1. As0.49S0.37Zn0.14 glass: ML-r2SCAN+rVV10 (remark: a learned potential made the glass) density 3.89 g/cm^3
2. silicon aluminum oxynitride glass (Si0.66Al0.34O1.286N0.363): ML-r2SCAN+rVV10 (remark: a learned potential made the glass) density 2.68 g/cm^3
3. Te0.55As0.37Se0.08 glass: ML-r2SCAN+rVV10 (remark: a learned potential made the glass) density 5.32 g/cm^3
4. La0.3Sc0.26Zr0.25Ti0.19O1.72 glass: ML-r2SCAN+rVV10 (remark: a learned potential made the glass) density 5.14 g/cm^3
5. Ta0.85Ba0.11Ti0.04Ox glass: ML-r2SCAN+rVV10 (remark: a learned potential made the glass) density 7.24 g/cm^3
6. Se0.92In0.08 glass: ML-r2SCAN+rVV10 (remark: a learned potential made the glass) density 4.47 g/cm^3
7. amorphous In25Si22S53: ML-r2SCAN+rVV10 (remark: a learned potential made the glass) density 3.34 g/cm^3
8. amorphous S89Na11 oxide: ML-r2SCAN+rVV10 (remark: a learned potential made the glass) density 2.87 g/cm^3
9. SiZrGeOx glass (Si:Zr:Ge = 80:13:7): ML-r2SCAN+rVV10 (remark: a learned potential made the glass) density 2.64 g/cm^3
10. Fe0.63B0.21Zr0.16 glass: ML-r²SCAN (remark: a learned potential made the glass) density 7.11 g/cm^3
11. amorphous Ga80B14Al6 oxynitride with 50% N: ML-r2SCAN+rVV10 (remark: a learned potential made the glass) density 4.79 g/cm^3
12. amorphous Sn65Ga23In12 oxide: ML-r2SCAN+rVV10 (remark: a learned potential made the glass) density 6.41 g/cm^3
13. Ca0.68Ba0.28Fe0.04 glass: ML-r²SCAN (remark: a learned potential made the glass) density 2.71 g/cm^3
14. LaAlOx glass (La:Al = 95:5): ML-r2SCAN+rVV10 (remark: a learned potential made the glass) density 6.11 g/cm^3
15. amorphous W71Sc29: ML-r²SCAN (remark: a learned potential made the glass) density 13.06 g/cm^3
16. Hf0.52Al0.33Zn0.15O1.69 glass: ML-r2SCAN+rVV10 (remark: a learned potential made the glass) density 7.33 g/cm^3